Estimated by a model fitted to DFT

* SrMg2N2(10-11) with a Pb(111) overlayer: surrogate r2SCAN+rVV10 (remark: this method failed a lab check: work of separation) work of separation 0.71 J/m²